At the ML-r2SCAN+rVV10, quasi-harmonic to first order level, Ni1 Se1 Te1 [P2$_1$3, #198] shows an average linear CTE at 300 K (r2SCAN) of 12.8 10⁻⁶/K.
According to ML-r2SCAN, quasi-harmonic to first order, Cu1 Hf1 Si1 [Pnma, #62] has an average linear CTE at 300 K (r2SCAN) of 8.9 10⁻⁶/K.
At the ML-r2SCAN, quasi-harmonic to first order level, ordered ZrGe$_{0.25}$Si$_{1.75}$ [P-1, #2] shows an average linear CTE at 300 K (r2SCAN) of 8.8 10⁻⁶/K.
According to ML-r2SCAN, quasi-harmonic to first order, Fe2 Ni1 Ti1 [R3m, #160] has an average linear CTE at 300 K (r2SCAN) of 10.1 10⁻⁶/K.
According to ML-DFT-r2SCAN, Ir15 Ni5 P12 [I4/mcm, #140] has an average linear thermal expansivity at T = 300 K of 7.3 10⁻⁶/K.
According to ML-r2SCAN, quasi-harmonic to first order, YAl(BO3)2 [R-3] has an average linear CTE at 300 K (r2SCAN) of 4.4 10⁻⁶/K.
According to ML-r2SCAN, quasi-harmonic to first order, B2 Fe5 Ge3 Mn16 [P-42$_1$m, #113] has an average linear CTE at 300 K (r2SCAN) of 13.7 10⁻⁶/K.
According to ML-r2SCAN, quasi-harmonic to first order, Ge1 Ni2 Sc2 [Immm, #71] has an average linear CTE at 300 K (r2SCAN) of 12.1 10⁻⁶/K.